Dilute-limit Pt incorporation in zirconium in P63/mmc was studied in ML-DFT-r2SCAN, where its solution energy relative to the elemental solute equals -1.3 eV.
glassy Ta0.32Ti0.3Mg0.21Si0.17O1.95 was studied in ML-DFT-HSE06 (remark: a learned potential made the glass), where its estimated band gap Eg including band-tail states equals 4.4 eV.
AgAlSnSe4 in I-4 was studied in ML-r2SCAN+rVV10 (remark: without LO-TO splitting), where its highest-frequency Γ mode without LO–TO splitting equals 361 cm^-1.
the (110) Cu2RuAl surface in Fm-3m was studied in ML-DFT-r2SCAN, where its WF equals 4.8 eV.
OsBrO3H in P21/c was studied in ML-r2SCAN+rVV10, where its mh* equals 3.1 m0.
Within ML-DFT-r2SCAN, F in Al at 500 K is found to have a Gibbs energy of GB segregation of -0.8 eV.
Within ML-HSE06 with spin-orbit coupling, Sr4Bi2Sb in I-42d is found to have an estimated energy band gap of 0.0 eV.
cesium hexafluorobismuthate in R-3 was studied in ML-DFT-HSE06, where its ε∞ equals 2.1.